Approximate values from a learned model for materials that may not exist (not calculations).

| formula | space group | system | method | remark | E_vac − E_VBM [eV] |
|---|---|---|---|---|---|
| ScGaO3 | C2/m | (20-1) surface, from the bulk band edges | ML-r2SCAN meta-GGA | - | 7.62 |
| BTa₃O₉(0 0 1) surface | P2₁/m, No. 11 | from the bulk band edges | ML-HSE06 hybrid DFT | - | 9.17 |
| strontium gallium titanium oxide Sr₃Ga₂Ti₄O₁₄ | C2, No. 5 | (1 0 0) face, from the bulk band edges | ML-r2SCAN meta-GGA | - | 6.07 |
| cesium thallium oxide CsTlO | C2/m, No. 12 | (0 0 1) face, from the bulk band edges | ML-r2SCAN meta-GGA | - | 2.93 |
| FrMnBr₃·2H₂O(0 2 1) surface | P1̄, No. 2 | from the bulk band edges | ML-HSE06 hybrid DFT | - | 6.45 |
| Mg2Al2Te5 | P-3m1 | (01-12) surface, from the bulk band edges | ML-r²SCAN+rVV10 | - | 5.04 |
| barium iron oxide Ba₂FeO₄ | Pnma, No. 62 | (0 1 0) face, from the bulk band edges | ML-HSE06 hybrid DFT | - | 5.48 |
| α-calcium diphosphate(0 1 0) surface | - | from the bulk band edges | ML-r2SCAN meta-GGA | - | 7.21 |
| BiAl₂BO₆(1 1 0) surface | C2/c, No. 15 | from the bulk band edges | ML-HSE06 hybrid DFT | - | 7.59 |
| lanthanum aluminum oxide La₃AlO₆ | R3̄, No. 148 | (101̄1) face, from the bulk band edges | ML-HSE06 hybrid DFT | - | 5.35 |
| strontium hafnate (SrHfO₃) | I4/mcm, No. 140 | (1 0 1) face, from the bulk band edges | ML-HSE06 hybrid DFT | - | 7.09 |
| Ca2SeO | R-3m | (10-14) surface, from the bulk band edges | ML-HSE06 hybrid DFT | - | 4.71 |
| lanthanum cadmium oxide La₂Cd₂O₅ | Pnma, No. 62 | (0 0 1) face, from the bulk band edges | ML-HSE06 hybrid DFT | - | 5.06 |
| ordered Rb₁.₅Na₀.₅NpTe₃(4 0 1̄) surface | C2/m, No. 12 | from the bulk band edges | ML-r²SCAN+rVV10 | - | 4.40 |
| MgBi₆O₄(PO₄)₄(0 0 1) surface | P1̄, No. 2 | from the bulk band edges | ML-r2SCAN meta-GGA | - | 6.28 |
| Ba₂FeSO₆(1 0 0) surface | Fm3̄m, No. 225 | from the bulk band edges | ML-HSE06 hybrid DFT | - | 3.34 |
| Fr3MnCr3F15 | P63cm | (11-20) surface, from the bulk band edges | ML-HSE06 hybrid DFT | - | 7.16 |
| Y2CuCrO6 | P21/c | (11-1) surface, from the bulk band edges | ML-HSE06 hybrid DFT | - | 6.43 |
| lead nickel vanadate (PbNi₂V₂O₈) | R3̄, No. 148 | (011̄2) face, from the bulk band edges | ML-r²SCAN+U | - | 7.23 |
| quicklime (CaO) | Fm3̄m, No. 225 | (1 0 0) face, from the bulk band edges | ML-HSE06 hybrid DFT | - | 5.00 |
| iron cadmium sulfide FeCd₂S₃ | Fdd2, No. 43 | (0 1 0) face, from the bulk band edges | ML-HSE06 hybrid DFT | - | 6.31 |
| Lu₂GeO₅(2 0 1̄) surface | C2/c, No. 15 | from the bulk band edges | ML-HSE06 hybrid DFT | - | 7.84 |
| silver carbonate (Ag₂CO₃) | P2₁2₁2₁, No. 19 | (0 0 1) face, from the bulk band edges | ML-r2SCAN meta-GGA | - | 5.51 |
| HgGaAlSiAs₄(1 0 2) surface | I4̄, No. 82 | from the bulk band edges | ML-HSE06 hybrid DFT | - | 5.39 |
| Mg3MnNi16O20 | P-3m1 | (0001) surface, from the bulk band edges | ML-HSE06 hybrid DFT | - | 5.02 |
| SmBr3 | Cmcm | (010) surface, from the bulk band edges | ML-HSE06 hybrid DFT | 4f levels left out | 7.47 |
| CoCd2(AsO4)2 | P-1 | (100) surface, from the bulk band edges | ML-HSE06 hybrid DFT | - | 7.75 |
| strontium silver antimonide SrAgSb | P6₃/mmc, No. 194 | (101̄3) face, from the bulk band edges | ML-r²SCAN+rVV10 | - | 2.58 |
| barium metasilicate (BaSiO₃) | P1̄, No. 2 | (1 0 0) face, from the bulk band edges | ML-r2SCAN meta-GGA | - | 6.13 |
| CuCa2NH2Br | P-1 | (1-10) surface, from the bulk band edges | ML-HSE06 hybrid DFT | - | 4.59 |
| SrSiN₂(0 4 1) surface | Cmce, No. 64 | from the bulk band edges | ML-HSE06 hybrid DFT | - | 4.28 |
| copper beryllium cobalt oxide CuBe₃CoO₅ | R3m, No. 160 | (0001) face, from the bulk band edges | ML-HSE06 hybrid DFT | - | 5.10 |